Learned estimates of DFT results (not calculations):

According to ML-r²SCAN on a learned potential's paths, Si vacancy migration in V4CrSi3 (#140) (path: the easiest) has a diffusion barrier of 1.05 eV.

According to ML-r²SCAN on a learned potential's paths, migration of the Mg interstitial in NaLi9Mg7SbP7 (#1) (ion charge: 2, path: the easiest) has a diffusion barrier of 0.66 eV.

At the ML-r²SCAN on a learned potential's paths level, Sc vacancy migration in Sc3Zn2 (#127) (path: the easiest) shows a diffusion barrier of 0.64 eV.

According to ML-r²SCAN on a learned potential's paths, migration of the Cu interstitial in LaCuZnP2 (#156) (ion charge: 3, path: the easiest) has a diffusion barrier of 0.44 eV.

At the ML-r²SCAN+rVV10 on a learned potential's paths level, As migration by the vacancy mechanism in Bi2AsS2 (C2/m) (charge: 3, path: the easiest) shows a diffusion barrier of 1.22 eV.

According to ML-r²SCAN on a learned potential's paths, Rh vacancy migration in NbRh (#187) (path: the easiest) has a diffusion barrier of 1.57 eV.

At the ML-r²SCAN+rVV10 on a learned potential's paths level, Mg vacancy migration in MgSe (magnesium selenide) (#186) (ion charge: 2, path: the easiest) shows a diffusion barrier of 0.74 eV.

At the ML-HSE06 on a learned potential's paths level, migration of the Ga interstitial in CdGa2SiN4 (#121) (ion charge: 3, path: the easiest) shows a diffusion barrier of 1.18 eV.

At the ML-HSE06 on a learned potential's paths level, O migration by the vacancy mechanism in LaScO3 (Pnma) (charge: -2, path: the easiest) shows a diffusion barrier of 0.49 eV.

According to ML-r²SCAN on a learned potential's paths, W vacancy migration in WTe2SO12 (#2) (ion charge: 2, path: the easiest) has a diffusion barrier of 2.86 eV.

At the ML-HSE06 on a learned potential's paths level, Sr vacancy migration in SNAS (Sr3Al3NbSi2O14) (ion charge: 2, path: the easiest) shows a diffusion barrier of 1.98 eV.

According to ML-r²SCAN on a learned potential's paths, B vacancy migration in Nb2RuB2 (#128) (path: the easiest) has a diffusion barrier of 3.07 eV.

According to ML-r²SCAN on a learned potential's paths, Ti migration by the vacancy mechanism in Ti8Ni2Bi (C2/m) (path: the easiest) has a diffusion barrier of 0.58 eV.

At the ML-r²SCAN on a learned potential's paths level, migration of the Ag interstitial in Ag (metallic silver) (#225) (path: the easiest) shows a diffusion barrier of 0.04 eV.

At the ML-HSE06 on a learned potential's paths level, migration of the Cs interstitial in Cs3AlP2 (#14) (ion charge: 3, path: the easiest) shows a diffusion barrier of 0.19 eV.

According to ML-r²SCAN on a learned potential's paths, F migration by the vacancy mechanism in LaMg2F9 (R-3m) (path: the easiest) has a diffusion barrier of 0.56 eV.

At the ML-r²SCAN+rVV10 on a learned potential's paths level, Mg vacancy migration in Mg2CdTeSe2 (#36) (ion charge: 2, path: the easiest) shows a diffusion barrier of 0.71 eV.

According to ML-r²SCAN+rVV10 on a learned potential's paths, In vacancy migration in Au2In2Sn (#63) (path: the easiest) has a diffusion barrier of 0.65 eV.

At the ML-r²SCAN on a learned potential's paths level, O vacancy migration in C12H16FeN2O8 (#2) (ion charge: -2, path: the easiest) shows a diffusion barrier of 1.23 eV.

At the ML-r²SCAN on a learned potential's paths level, migration of the W interstitial in Nb2WB2 (#127) (path: the easiest) shows a diffusion barrier of 0.76 eV.

At the ML-HSE06 on a learned potential's paths level, migration of the Mg interstitial in Mg6MnS8 (#225) (ion charge: 1, path: the easiest) shows a diffusion barrier of 1.35 eV.

At the ML-r²SCAN on a learned potential's paths level, Mg vacancy migration in MgSiP2 (magnesium silicon diphosphide) (#122) (ion charge: 2, path: the easiest) shows a diffusion barrier of 0.50 eV.

According to ML-r²SCAN on a learned potential's paths, Mg vacancy migration in Mg7Ag (#225) (path: the easiest) has a diffusion barrier of 0.39 eV.

At the ML-r²SCAN on a learned potential's paths level, N vacancy migration in Co3GaN (#221) (path: the easiest) shows a diffusion barrier of 2.90 eV.

At the ML-r²SCAN on a learned potential's paths level, O vacancy migration in CaFe2O4-type BaLa2O4 (ion charge: -2, path: the easiest) shows a diffusion barrier of 0.42 eV.

According to ML-r²SCAN on a learned potential's paths, O vacancy migration in InGaO3 (#194) (ion charge: -2, path: the easiest) has a diffusion barrier of 1.30 eV.

At the ML-HSE06 on a learned potential's paths level, Sn migration by the interstitial mechanism in Ag3Sn2Ge3P6 (I-43m) (charge: 2, path: the easiest) shows a diffusion barrier of 0.44 eV.

According to ML-r²SCAN on a learned potential's paths, O vacancy migration in PbO2 (plumbic oxide) (#137) (ion charge: -2, path: the easiest) has a diffusion barrier of 0.55 eV.

According to ML-HSE06 on a learned potential's paths, O migration by the vacancy mechanism in Ca6ZrO8 (Fm-3m) (charge: -2, path: the easiest) has a diffusion barrier of 1.97 eV.

At the ML-HSE06 on a learned potential's paths level, migration of the Ca interstitial in NaCaHgSb (#216) (ion charge: 3, path: the easiest) shows a diffusion barrier of 0.42 eV.

At the ML-r²SCAN on a learned potential's paths level, N migration by the vacancy mechanism in V2W10N13 (P4/mbm) (path: the easiest) shows a diffusion barrier of 2.82 eV.

At the ML-HSE06 on a learned potential's paths level, migration of the Hg interstitial in CuHgO2 (#92) (ion charge: 2, path: the easiest) shows a diffusion barrier of 0.24 eV.